# Output of a DFT surrogate for known or invented materials (not simulated directly)

| compound | space group | system | method | remark | result |
|---|---|---|---|---|---|
| Gd4CuBi2 | P-4m2, #115 | - | ML-r2SCAN+rVV10 | - | shear modulus 32 GPa |
| SrMgF4 | Cmc21, #36 | substitutional Au impurity at the Mg site | ML-r2SCAN with HSE06 band edges | further charges may be stable | transition level above valence band (+1/0) 3.6 eV |
| CaBe2As2 | P-3m1 | (10-12) surface, from the bulk band edges | ML-r2SCAN+rVV10 | - | ionization energy 4.1 eV |
| Ge30Si14Te56 glass | - | - | ML-DFT-r2SCAN | a learned potential made the glass | static dielectric constant 20 |
| AlV4O9 | P4/n | neutral V vacancy, V-rich | ML-r2SCAN+U | - | defect formation energy 5.6 eV |
| K3IO4 | Pmn21, #31 | - | ML-DFT-HSE06 | - | predicted band gap 4.1 eV |
| CrSi2P4 | R3m, #160 | - | ML-DFT-r2SCAN | - | static permittivity 15 |
| crystalline Ti3Hf/a-HfO2 stack | - | - | ML-DFT-r2SCAN | a learned potential made the glass; this method failed a lab check | effective work function 3.6 eV |
| BaBi2GeS6 | R3, #146 | - | ML-DFT-HSE06 | - | predicted band gap 1.7 eV |
| AlRhO3 | P63/mmc, #194 | - | ML-DFT-r2SCAN | - | shear modulus 119 GPa |
| Al11Ge3Te86 glass | - | - | an ML model of a learned potential | - | density 5.4 g/cm³ |
| VCr3B8Mo8 | P-3m1, #164 | - | ML-DFT-r2SCAN | - | phonon-limited resistivity at 300 K 40 μΩ cm |